| Formula | Symmetry | Functional | Figure of merit ρ0λ [×10⁻¹⁶ Ω m²] |
|---|---|---|---|
| tetragonal Te4MoRh3 | I4/mmm | ML-r²SCAN | 28.8 |
| hexagonal La2Pd6Sb3 (lanthanum palladium antimonide) | P-62m | ML-r²SCAN | 32.9 |
| orthorhombic intermetallic La5Pd2In4 | Pbam | ML-r²SCAN | 28.2 |
| cubic SiRhAgIn | F-43m | ML-r²SCAN | 12.2 |
| Pt2ZnGa | P4/mmm | ML-r²SCAN | 11.0 |
| monoclinic Pt3Sn8Ag3FeMnBa4 | C2/c | ML-r²SCAN | 31.3 |
| trigonal Y3TeP2 | P-3m1 | ML-r²SCAN | 28.9 |
| trigonal Fe2In14Al6Hf4La3 | P-31c | ML-r²SCAN | 32.5 |
| tetragonal intermetallic Mn2WCr | P4/mmm | ML-r²SCAN | 11.0 |
| tetragonal intermetallic SrBe4Ga3 | P4/mmm | ML-r²SCAN | 14.6 |
| rhombohedral intermetallic Hf3Al12Fe12Pt5 | R3m | ML-r²SCAN | 27.2 |
| monoclinic TiV2Se6 (titanium vanadium selenide) | C2/m | ML-r²SCAN+rVV10 | 50.7 |